ML-r²SCAN predicts that Ra2MgBr3F3 (Immm, No. 71) has an effective hole mass of 2.0 m_0.

ML-r²SCAN+U+rVV10 predicts that the thallium rubidium manganese chloride TlRb2Mn3Cl9 (R-3m, No. 166) has an effective hole mass of 5 m_0.

ML-r²SCAN, averaged at 300 K, over all directions predicts that K2MgPbSeS3 (Pmn21) has a direction-averaged hole mass of 1.5 m_0.

ML-r²SCAN+rVV10 predicts that the barium radium zirconium selenide Ba3RaZr4Se12 (P6_3/mmc, No. 194) has an effective hole mass of 0.6 m_0.